Estimates, from a fitted model

compound | ML-estimated H_V [GPa]
Pr3Si2 (P4/mbm, no. 127) | 4.02
Te2WO7 | 4.25
Bi2.92Te1.01S0.32Se1.6608Pb0.02Sb0.0692 | 0.94
OsNi2 | 3.49
LaPd2 | 3.56